Surrogate-model predictions

Formula	Space group	System	Functional	Remark	Result
HfO2	Pca21	B at a Hf site next to a C atom at an interstitial site	estimated HSE06	shallow levels aren't counted	-4/-5 thermodynamic level (from VBM) 5.73 eV
4H-SiC	-	C vacancy next to a Co atom at an interstitial site	ML-estimated HSE06	shallow levels aren't counted	thermodynamic charge transition level (+2/+1) from the valence band 0.79 eV
HfZrO4	Pc	1NN complex of one Ta atom in place of a host Hf atom with substitutional Ta on the Hf site, an ordered alloy	surrogate HSE06	shallow levels aren't counted	transition level above valence band (-3/-4) 5.35 eV